Surrogate-model predictions

We ran ML-r2SCAN+rVV10 on monoclinic NbSe3(001) with a hexagonal Co(0001) overlayer and found that its W_sep is 1.84 J/m2.
When cubic Ar(100) with a cubic Pd(100) overlayer is calculated with ML-r2SCAN+rVV10 (remark: this method failed a lab check: work of separation), the W_sep is 0.2 J/m2.